Properties predicted by machine learning for materials that may not exist.

With ML-r2SCAN meta-GGA, we obtain for Al₃Er₂Si₄V (space group No. 164) an intrinsic resistivity at 300 K of 33.5 μΩ-cm.
With an ML model of a dielectric-dependent hybrid + spin-orbit coupling, we obtain for the KNbO₃/NaTa₀.₂₅Sb₀.₇₅O₃ heterojunction on a (001) NdGaO₃ substrate (remark: this method failed a lab check) a band offset CBM(NaTa₀.₂₅Sb₀.₇₅O₃) − CBM(KNbO₃) of 0.89 eV.
With ML-r²SCAN with HSE06 band edges, we obtain for O vacancy in Ba4Sn3O10 (space group I4/mmm) (in the growth that favours it most) (remark: further charges may be stable) a defect formation energy at mid-gap of -0.81 eV.
Calculations on Ga₂O₂Ti (space group No. 8) with ML-r2SCAN meta-GGA yield a predicted VBM–CBM gap of 0.00 eV.
With ML-r2SCAN meta-GGA, we obtain for BiO₃₂V₈Y₇ (space group No. 82) a static k value of 21.7.
With ML-HSE06 hybrid DFT, we obtain for H₃O₈P₂Rb₃ (space group No. 12) a predicted VBM–CBM gap of 6.86 eV.
Calculations on gallium-selenium-sulfur glass (29 at.% Ga, 39 at.% Se and 32 at.% S) with ML-r²SCAN+rVV10 (remark: a learned potential made the glass) yield a density of 3.87 g/cm³.
With ML-r²SCAN+rVV10, we obtain for KSb₂Te₂ThY₂ (space group No. 194) a plasma frequency of 2.43 eV.
With ML-r²SCAN+rVV10, we obtain for Ge16H16N4O (space group P-1) a conduction-band effective mass of 0.88 m_0.
Calculations on germanium-antimony-sulfur glass (7 at.% Ge, 18 at.% Sb and 75 at.% S) with ML-r²SCAN+D3 (remark: a learned potential made the glass) yield a formation energy per atom of -0.09 eV/atom.
With ML-r²SCAN+U, we obtain for AlBiO₁₆Sn₆ (space group No. 8) a conduction-band effective mass of 0.247 m_0.
With ML-r²SCAN+U, we obtain for CuNi4O5 (space group Immm) (at 300 K) a monoisotopic lattice thermal conductivity of 19.8 W/m·K.